Surrogate-model predictions for possibly hypothetical materials

formula, space group, method, remark, result
triclinic Gd8Lu7IrO24, P-1, ML-r2SCAN meta-GGA, without LO-TO splitting, top optical phonon 650 cm-1
orthorhombic Ba2MgSnSe5, Cmc21, ML-r2SCAN+rVV10, -, mean electron mass 0.244 m_e
RbPTeO5, P-1, ML-r2SCAN meta-GGA, -, hole mass 3.10 m_e
"amorphous iron-aluminum-silicon (61 at.% Fe, 26 at.% Al and 13 at.% Si)", -, ML-r2SCAN meta-GGA, a learned potential made the glass, formation energy -0.11 eV/atom